{"compound": "film of cubic TiRu(100) on CrVO4-type InVO4(011)", "method": "ML-r²SCAN+rVV10", "remark": "this method failed a lab check", "ideal work of separation (W_sep) [J m-2]": 2.88}
{"compound": "amorphous (HfO2)0.57(SiO2)0.43", "method": "ML-r²SCAN with HSE06's shift", "remark": "a learned potential made the glass; this method failed a lab check", "predicted optical band gap (Tauc) [eV]": 5.88}